Rough figures, taken from calculations and perturbed at random

According to approximate HSE06, the V_O-H_i complex in monoclinic HfO2 has an association energy for v_O(+2) + H_i(+1) → v_O–H_i(+3) of -0.55 eV.

According to approximate HSE06, the nearest-neighbour pair of one Si atom in place of a host As atom and O on the As sublattice in zinc-blende GaAs [F-43m] (remark: the host may rearrange around O_As–Si_As(-2); the host may rearrange around O_As(-1)) has a complex binding energy for total charge -2 of -0.01 eV.

According to approximate HSE06, a H_i interstitial beside the O vacancy in Cu2O [Pn-3m] (remark: the host may rearrange around H_i(-1)) has a defect-pair binding energy for v_O(0) + H_i(-1) → v_O–H_i(-1) of 0.68 eV.

According to approximate HSE06, vanadium on the Si site next to a Si-site vacancy in 4H-SiC (remark: vanadium_Si–v_Si can rearrange into a lower defect; v_Si can rearrange into a lower defect) has a pair binding energy (isolated defects minus complex) for vanadium(Si) (q = -1) + V(Si) (q = -1) ⇌ (vanadium(Si)–V(Si)) (q = -2) of 0.19 eV.